Calculated results with some random noise added

approximate HSE06 gives the Li_i defect with a single Ca atom replacing Ga as its nearest neighbour in wurtzite GaN a +1/0 level below the conduction band minimum of 2.96 eV.
approximate HSE06 gives a Na interstitial beside an Au_Si substitution in silicon a position of the +1/0 level above the VBM of 0.59 eV.
approximate HSE06 gives the N_C-P_Si complex in 4H-SiC a binding energy at E_F = the valence band's top of -0.95 eV.
approximate r2SCAN predicts that P in interstitial configuration in the +1 charge state in Si3N4 (β-phase) has an activation energy for migration (along [0 0 1]) of 0.29 eV.
approximate HSE06 gives the Ca_Mg-V_Mg pair in charge state -2 in rock-salt MgO a rate-limiting migration barrier (in all three dimensions) of 1.92 eV.
approximate HSE06 gives the N_i-N_i complex in wurtzite AlN [P63mc] (remark: the host may rearrange around N_i–N_i(-4); N_i–N_i(-4) may not be converged) a -2/-4 thermodynamic level (from VBM) of 4.8 eV.
approximate HSE06 predicts that a single Sr atom replacing Hf and Ta occupying one Hf site side by side in HfO2 [Pca21] (remark: some electrons of Sr_Hf–Ta_Hf(-5) may be the host's own; Sr_Hf–Ta_Hf(-5) may not be converged; some electrons of Ta_Hf(-3) may be the host's own) has a binding energy (positive if they attract) (Sr_Hf(-2) + Ta_Hf(-3) → Sr_Hf–Ta_Hf(-5)) of -0.49 eV.
approximate HSE06 predicts that the germanium vacancy next to an O_i interstitial in alpha-Ge has a binding energy of the complex formed via v_Ge(0) + O_i(0) → v_Ge–O_i(0) of 1.22 eV.
approximate HSE06 predicts that a nearest-neighbor pair of substitutional Ta on the Hf sublattice and a Sr_Hf substitution in Hf0.5Zr0.5O2 in hafnia's polar orthorhombic form, with Hf and Zr in alternate (001) planes (remark: the host may rearrange around Sr_Hf–Ta_Hf(+2); the host may rearrange around Sr_Hf–Ta_Hf(+1)) has a transition level above valence band (+2/+1) of 0.52 eV.
approximate HSE06 gives platinum migration by the interstitial mechanism in Al2O3 [C2/m] (θ-phase, charge +2) a migration barrier (along [0 1 0]) of 1 eV.
approximate HSE06 predicts that a C_As substitution beside arsenic replacing a boron atom in cubic BAs (remark: As_B–C_As(+1) can rearrange into a lower defect; As_B–C_As can rearrange into a lower defect) has a defect-pair binding energy for As_B(+2) + C_As(-1) → As_B–C_As(+1) of 1.59 eV.
approximate HSE06 gives a Si atom occupying a Ge site beside As substituting for Ge in rutile GeO2 a +1/-1 thermodynamic level (from VBM) of 2.95 eV.
approximate HSE06 predicts that a Ga_In substitution next to Sn in place of one In atom in bixbyite In2O3 has a E_B (neutral) of -0.57 eV.
approximate HSE06 predicts that the S_O-V_O complex in α-quartz SiO2 (remark: S_O–v_O(-2) has rearranged away from the named sites; the host may rearrange around S_O–v_O(-2)) has a pair binding energy for a Fermi level at the conduction band's bottom of 0.32 eV.
approximate HSE06 gives a nearest-neighbor pair of substitutional N on the P sublattice and N at a P site in zinc-blende GaP a transition level above valence band (0/-1) of 1.98 eV.
approximate HSE06 predicts that the nearest-neighbour pair of a vacancy on the O sublattice and one Zr atom in place of a host Sc atom in cubic Sc2O3 [Ia-3] has a transition level above valence band (-1/-2) of 5.82 eV.
approximate HSE06 predicts that a vacant Sn site immediately neighbouring the In_Sn substitutional defect in alpha-SnO [P4/nmm] has a complex binding energy for total charge -3 of -0.22 eV.
approximate HSE06 predicts that interstitial H beside Al in place of one Zr atom in m-ZrO2 has a pair binding energy at total charge +1 of 0.34 eV.
approximate HSE06 gives Fe on Ga's site next to Zr on Ga's site in monoclinic Ga2O3 an equilibrium binding energy at the host's own trapped hole's level of -0.22 eV.
approximate HSE06 gives a complex of the S-on-As substitution and a single Si atom replacing Ga at nearest-neighbour separation in cubic GaAs a pair binding energy (S_As(+1) + Si_Ga(+1) + e⁻ → S_As–Si_Ga(+1)) of -0.51 eV.
approximate HSE06 predicts that Ta substituting for W directly beside substitutional Cl on the Se site in bulk 2H-WSe2 has a binding energy for E_F pinned at mid-gap of 0.79 eV.
approximate HSE06 gives a P_C substitution next to Si substituting for C in diamond (remark: the host may rearrange around P_C–Si_C(-3)) a charge-conserving binding energy for P_C(0) + Si_C(0) + 3 e⁻ → P_C–Si_C(-3) of -0.64 eV.
approximate HSE06 gives Al on Ga's site next to interstitial F in InGaZnO4 [P2/m] (an ordered alloy) (remark: Al_Ga–F_i can rearrange into a lower defect; F_i can rearrange into a lower defect) a binding energy (positive if they attract) (Al_Ga(0) + F_i(0) → Al_Ga–F_i(0)) of 0.2 eV.
approximate r2SCAN gives the In_Rh–V_Rh complex in fcc Rh a migration enthalpy (in all three dimensions) of 2.04 eV.
approximate HSE06 predicts that C on interstitial sites in charge state -2 in HfSiO4 [I41/amd] (zircon-type) has a hopping barrier for long-range diffusion (along [1 0 0]) of 1.47 eV.
approximate r2SCAN gives Ga on Ti moving with a neighbouring V_Ti in TiSi2 (C54) a hopping barrier for long-range diffusion (along [1 0 -1]) of 3.55 eV.
approximate HSE06 gives interstitial F diffusion in Cu2O [Pn-3m] (cuprite, charge -1) (remark: The lowest form's or the saddle's largest moves, in the smaller cell and then in HSE06, add up to over 0.8 Å, so HSE06's value is less sure) a hopping barrier for long-range diffusion (in all three dimensions) of 0.41 eV.